Note: every value here is a machine-learned estimate of the named method's result; none was calculated or measured. Some random noise has been added.

Based on estimated DFT-HSE06, the binding energy (positive if they attract) (between neutral defects) for Sc on Be's site next to interstitial Cu in wurtzite BeO (P63mc) is estimated at 0.6 eV.
System: a Ca–Fe defect pair (Ca_Si–Fe_Si) in zinc-blende SiGe (ordered mixed crystal); functional: estimated DFT-HSE06; pairing energy (neutral defects, positive if bound): 1.3 eV.
Density functional theory with estimated DFT-r2SCAN puts the segregation energy per dopant atom for a single tin atom replacing Si at the interface of La on Si (110) (remark: an idealized interface) at -0.6 eV.
The predicted Eb for neutral defects (energy released on pairing) for a hydrogen–chromium defect pair (H_O–Cr_La) in rhombohedral AlLaO3, using estimated DFT-HSE06, is about -0.1 eV.
For a system consisting of an interface between Hf₄CuSi₄ (relaxed from COD 7213544) and Si (001) containing the chromium interstitial (remark: an idealized interface), the estimated DFT-r2SCAN dopant segregation energy (positive if the dopant prefers the semiconductor interior to every interface site) is -2.58 eV.
If estimated DFT-r2SCAN is used for the boron-on-Si substitution in the interfacial region of Nb (bcc)/Si (001) (remark: an idealized interface), the resulting dopant segregation energy (best interface site relative to the semiconductor interior, negative if the interface is preferred) is -1.0 eV.
In this work, the interface segregation energy for the scandium interstitial located at the Ge (001)/AuCu boundary (remark: an idealized interface) at the estimated DFT-r2SCAN level is -2.16 eV.
The estimated DFT-r2SCAN number for the interface segregation energy (referenced to the dopant inside the semiconductor, negative if the best interface site attracts it) of substitutional tellurium on the Si site at the boundary between Si (001) and a film of MoN (rock salt) (remark: an idealized interface) is -1.9 eV.
Based on estimated DFT-r2SCAN, the bulk-to-interface transfer energy (dopant energy at the best interface site minus that in the semiconductor) for nitrogen on a host lattice site at the interface that SiGe (001) forms with Y₃Si₅ (remark: an idealized interface) is estimated at -2.5 eV.
The E_b (energy cost of separating the pair) for neutral defects that estimated DFT-HSE06 assigns to the Zn–Pt complex (Zn_i–Pt_i) in zinc-blende BN is 2.4 eV.
The estimated DFT-r2SCAN number for the segregation energy per dopant atom of aluminum at an interstitial site at the interface that Ge (111) forms with Mo (remark: an idealized interface) is -3.22 eV.
In estimated DFT-HSE06, the binding energy of the complex for neutral defects (positive means attraction) associated with Bi on Si's site next to Pd on Ge's site in zinc-blende SiGe (F-43m, an ordered alloy) is 2.0 eV.
For the complex binding energy (neutral pair from neutral constituents, energy cost of separating the pair) of the complex formed by Au at an interstitial site and Cl at an interstitial site in zincblende indium phosphide, estimated DFT-HSE06 yields 1.0 eV.
The estimated DFT-HSE06 binding energy (positive if they attract) (between neutral defects) for the (F$_{\mathrm{C}}$–Pt$_{\mathrm{i}}$) defect complex in cubic carbon (C) (Fd$\bar{3}$m) is 7.9 eV.
The segregation energy (energy change on moving the dopant from inside the semiconductor to its most stable interface site) obtained with estimated DFT-r2SCAN for ruthenium at an interstitial site at the interface that Si (001) forms with Rh₂Ge (remark: an idealized interface) is -2.56 eV.
Modelling the F–Cr complex (F_O–Cr_Be) in bromellite (beryllium monoxide) with estimated DFT-HSE06, one finds that the binding energy (positive if they attract) (between neutral defects) is 0.8 eV.
